Estimated by a model fitted to DFT

* hexagonal boron nitride, B_N-Fe_B pair: ML-estimated DFT-HSE06 (remark: shallow levels aren't counted) transition level above valence band (-2/-3) 5.34 eV
* low quartz (silica), S_O-Zn_Si pair: surrogate DFT-HSE06 binding energy (positive if they attract) (between neutral defects) 4.07 eV
* zinc-blende GaAs (space group F-43m), La on Ga's site next to interstitial Na: ML-DFT-HSE06 binding energy (positive if they attract) (Fermi level at the valence band's top) 0.15 eV
* monoclinic HfO2 (space group P21/c), B on Hf's site next to P on Hf's site: surrogate DFT-HSE06 (remark: shallow levels aren't counted) transition level above valence band (-2/-4) 5.24 eV